{"formula": "AcRe2O8Br", "sg": "C2/m", "xc": "ML-r²SCAN", "incompressibility [GPa]": 24}
{"formula": "CdTiN2", "sg": "Cm", "xc": "ML-r²SCAN+rVV10", "incompressibility [GPa]": 153}
{"formula": "NiFe2SiO6", "sg": "Cmcm", "xc": "ML-r²SCAN+U", "incompressibility [GPa]": 174}
{"formula": "TaSiBiS3O3", "sg": "P312", "xc": "ML-r²SCAN", "incompressibility [GPa]": 58}
{"formula": "Fe2Pd7", "sg": "Fmmm", "xc": "ML-r²SCAN", "incompressibility [GPa]": 180}
{"formula": "Ba3Ge2P4", "sg": "C2/c", "xc": "ML-r²SCAN+rVV10", "incompressibility [GPa]": 46}
{"formula": "Sr3Mg4Al3Zn2NiIr2", "sg": "P4/mmm", "xc": "ML-r²SCAN", "incompressibility [GPa]": 56}
{"formula": "Ca2La8ZnPd2Pt16", "sg": "P312", "xc": "ML-r²SCAN", "incompressibility [GPa]": 114}